Surrogate-model predictions

Fd-3m ScNi2(100) on P-3m1 TiSe2(0001); ML-estimated r2SCAN+rVV10; W_sep: 1.99 J m-2
P63/mmc TiSe(10-10) on Pm-3m LaSn3(100); ML-estimated r2SCAN+rVV10; W_sep: 1.05 J m-2
tetragonal MoO₂(001) on a 1T-PdTe₂(0001) substrate; ML-estimated r2SCAN+rVV10; W_sep: 1.03 J m-2
rutile RuO₂(100) on a chalcopyrite AgGaTe₂(103) substrate; ML-estimated r2SCAN+rVV10 (remark: this method failed a lab check: work of separation); W_sep: 1.06 J m-2
cubic Ir(110) on a tetragonal Cu₂WS₄(001) substrate; ML-estimated r2SCAN+rVV10 (remark: this method failed a lab check: work of separation); W_sep: 1.97 J m-2
Fm-3m Na2Se(110) on Fm-3m K2Se(110); ML-estimated r2SCAN+rVV10; W_sep: 0.38 J m-2
Au(111)/SrF₂(110) interface; ML-estimated r2SCAN+rVV10 (remark: this method failed a lab check: a work of adhesion's change between two substrates); W_sep: 0.43 J m-2
hexagonal AlB₂(0001) on a tetragonal MoO₂(100) substrate; ML-estimated r2SCAN+rVV10; W_sep: 3.24 J m-2
cubic V₃Ge(110) on a D03 LaMg₃(111) substrate; ML-estimated r2SCAN+rVV10; W_sep: 2.84 J m-2
orthorhombic LaRh(001) on a hexagonal CaIn₂P₂(0001) substrate; ML-estimated r2SCAN+rVV10 (remark: this method failed a lab check: work of separation); W_sep: 2.21 J m-2
hexagonal Ti₅Si₃(10-11) on a FeB-type ZrGe(010) substrate; ML-estimated r2SCAN+rVV10; W_sep: 3.17 J m-2
fcc Co(100) on an antifluorite Ir₂P(100) substrate; ML-estimated r2SCAN+rVV10; W_sep: 4.79 J m-2
rhombohedral Ni₃Se₂(10-11) on an orthorhombic SrN₆(001) substrate; ML-estimated r2SCAN+rVV10 (remark: this method failed a lab check: work of separation); W_sep: 0.49 J m-2
anti-ThCr2Si2-type Gd₂BiO₂(101) on a MAX-phase Ti₂GaN(0001) substrate; ML-estimated r2SCAN+rVV10; W_sep: 2.82 J m-2
rock-salt HoS(100) on a cubic ScPt(110) substrate; ML-estimated r2SCAN+rVV10; W_sep: 1.6 J m-2
hexagonal Ru₂B₃(10-12) on a cubic LaTe(100) substrate; ML-estimated r2SCAN+rVV10; W_sep: 2.45 J m-2
tetragonal ZrO₂(100) on a monoclinic SrBi₂O₄(100) substrate; ML-estimated r2SCAN+rVV10; W_sep: 0.88 J m-2
MoSi2-type TaNi₂(112) on a cubic ScPdSb(100) substrate; ML-estimated r2SCAN+rVV10 (remark: this method failed a lab check: work of separation); W_sep: 3.11 J m-2
Fm-3m Au(100) on Fm-3m SnTe(110); ML-estimated r2SCAN+rVV10 (remark: this method failed a lab check: work of separation); W_sep: 1.24 J m-2
Cmcm TaB(010) on Fm-3m Pt(111); ML-estimated r2SCAN+rVV10; W_sep: 5.98 J m-2
orthorhombic CaAg(111) on a B₂₇-TiB(001) substrate; ML-estimated r2SCAN+rVV10; W_sep: 2.23 J m-2
CoAl(110)/WB(112) interface; ML-estimated r2SCAN+rVV10 (remark: this method has passed no lab check, and failed one on pairs that react); W_sep: 3.95 J m-2
MAX-phase Ti₂AlN(0001) on a tetragonal MnIr(110) substrate; ML-estimated r2SCAN+rVV10; W_sep: 5.34 J m-2
cubic TiRu(111) on a cubic Li₂Se(111) substrate; ML-estimated r2SCAN+rVV10 (remark: this method failed a lab check: work of separation); W_sep: 1.85 J m-2
Pm-3m RuAl(110) on Fm-3m ScB12(110); ML-estimated r2SCAN+rVV10; W_sep: 4.75 J m-2
orthorhombic CrB(010) on a CsCl-type ThTe(111) substrate; ML-estimated r2SCAN+rVV10; W_sep: 2.68 J m-2
cubic C(111) on an orthorhombic RuAs₂(101) substrate; ML-estimated r2SCAN+rVV10; W_sep: 3.86 J m-2
cubic Co₂MnGa(110) on a hexagonal PdTe(10-10) substrate; ML-estimated r2SCAN+rVV10; W_sep: 2.26 J m-2
Ce(001)/B-terminated MoB₂(0001) interface; ML-estimated r2SCAN+rVV10 (remark: this method has passed no lab check, and failed one on pairs that react); W_sep: 4.17 J m-2
R-3 BaSnF6(01-12) on I4/mmm Ba4Sb2O(001); ML-estimated r2SCAN+rVV10; W_sep: 0.47 J m-2
cubic BaMoO₃(110) on a TiSi₂(021) (Cmcm) substrate; ML-estimated r2SCAN+rVV10; W_sep: 1.36 J m-2
Pnma CoB(110) on P4132 Ta3Al2C(110); ML-estimated r2SCAN+rVV10; W_sep: 4.88 J m-2